* S14H10ICl3O4 (P-1, triclinic): ML-HSE predicted band-gap energy 3.0 eV
* NiZr6Cl15 (Im-3m): ML-HSE predicted band-gap energy 0.2 eV
* Ca5Al6O14 (Cmc21): ML-DD-RSH-CAM with spin-orbit coupling predicted band-gap energy 8.0 eV
* Ba2Ag2S3 (P3): ML-HSE predicted band-gap energy 2.3 eV
* Ca2GeSiO6 (Fm-3m, cubic): ML-HSE predicted band-gap energy 4.7 eV
* Cs3Na2IrO6 (C2/m, monoclinic): ML-HSE predicted band-gap energy 0.7 eV
* RhO2I (Cm): ML-HSE predicted band-gap energy 1.0 eV
* ZnInPS (R3m, rhombohedral): ML-HSE predicted band-gap energy 1.8 eV